Surrogate-model predictions

With estimated r2SCAN+rVV10, we obtain for an Ag3Sn(001) (Pmmn)/ScAl3(111) (Pm-3m) junction a work of separation (WoS) of 1.9 J m⁻².

With estimated r2SCAN+rVV10, we obtain for a ZrB2(10-11) (P6/mmm)/CdSe(110) (F-43m) junction (remark: this method failed a lab check: work of separation) a work of separation (WoS) of 1.5 J m⁻².